Machine-learning estimates, not calculations

1. hexagonal PdTe(0001) on a rhombohedral KDyS2(0001) substrate: ML-predicted r²SCAN+rVV10 (remark: this method failed a lab check: work of separation) ideal work of separation (W_sep) 0.43 J/m²
2. P21/c MoO2(10-1) on Pm-3m ScAl3(111): ML-predicted r²SCAN+rVV10 ideal work of separation (W_sep) 2.81 J/m²